Estimates for ideal, clean interfaces

Fm-3m PrN(100) on C2/c VS4(010)
functional: ML-estimated r2SCAN+rVV10
interface separation energy: 0.63 J m⁻²

P-62m Pt2Ge(11-21) on I4/mcm Nb5Si3(101)
functional: ML-estimated r2SCAN+rVV10
interface separation energy: 4.1 J m⁻²

P42/ncm AuI(001) on Pna21 BiInO3(110)
functional: ML-estimated r2SCAN+rVV10
interface separation energy: 0.32 J m⁻²

cubic Mo3Ge(111) on cubic Th(100)
functional: ML-estimated r2SCAN+rVV10
interface separation energy: 3.54 J m⁻²

Pm-3m BaNbO3(100) on Fdd2 Y3Ge5(011)
functional: ML-estimated r2SCAN+rVV10
interface separation energy: 1.95 J m⁻²

cubic Nb3Pt(111) on cubic FeRh(100)
functional: ML-estimated r2SCAN+rVV10
interface separation energy: 4.33 J m⁻²

P-6m2 MoC(10-10) on R-3m Sr2NBr(10-14)
functional: ML-estimated r2SCAN+rVV10
remark: this method failed a lab check: work of separation
interface separation energy: 1.32 J m⁻²

Hf(0001) on a V-ended V3Si(001) substrate
functional: ML-estimated r2SCAN+rVV10
remark: this method has passed no lab check, and failed one on pairs that react
work of interfacial separation per unit area: 3.94 J m⁻²